Surrogate-model predictions

Cr(110) [Im$\bar{3}$m]/SrSnO$_{3}$(010) [Pnma] interface | estimated r²SCAN+rVV10 (remark: this method failed a lab check: work of separation) | ideal work of separation 3.54 J/m^2
Al(100) [Fm$\bar{3}$m]/NdPt$_{2}$(100) [Fd$\bar{3}$m] interface | estimated r²SCAN+rVV10 | ideal work of separation 3.59 J/m^2
CuAu(101) on MgF2(101) (rutile structure) | estimated r²SCAN+rVV10 (remark: this method failed a lab check: a work of adhesion's change between two substrates) | ideal work of separation 0.49 J/m^2
CuAlO$_{2}$(10$\bar{1}$0) [P6$_{3}$/mmc]/Sr$_{2}$TiO$_{4}$(001) [I4/mmm] interface | estimated r²SCAN+rVV10 | ideal work of separation 0.61 J/m^2
Pt$_{2}$Si(112) [I4/mmm]/LaOBr(001) [P4/nmm] interface | estimated r²SCAN+rVV10 (remark: this method failed a lab check: work of separation) | ideal work of separation 0.35 J/m^2
Pm-3m ScRh3(110) on R-3m KLaTe2(10-14) | estimated r²SCAN+rVV10 (remark: this method failed a lab check: work of separation) | ideal work of separation 1.65 J/m^2
SrHg(110) [Pm$\bar{3}$m]/NaInSe$_{2}$(01$\bar{1}$2) [R$\bar{3}$m] interface | estimated r²SCAN+rVV10 (remark: this method failed a lab check: work of separation) | ideal work of separation 1.14 J/m^2
ZrSiO$_{4}$(100) [I4$_{1}$/amd]/CdAs$_{2}$O$_{6}$(10$\bar{1}$1) [P$\bar{3}$1m] interface | estimated r²SCAN+rVV10 | ideal work of separation 0.82 J/m^2
Cu$_{2}$ZnSiS$_{4}$(010) [Pmn2$_{1}$]/InN(0001)A [P6$_{3}$mc] interface | estimated r²SCAN+rVV10 | ideal work of separation 0.97 J/m^2
CsS(011) [Immm]/CaNb$_{2}$O$_{4}$(010) [Pbcm] interface | estimated r²SCAN+rVV10 | ideal work of separation 1.09 J/m^2
Au(111) [Fm$\bar{3}$m]/SrPd$_{2}$(110) [Fd$\bar{3}$m] interface | estimated r²SCAN+rVV10 | ideal work of separation 2.4 J/m^2
LaPb$_{3}$(100) [Pm$\bar{3}$m]/Ta(100) [Im$\bar{3}$m] interface | estimated r²SCAN+rVV10 | ideal work of separation 2.21 J/m^2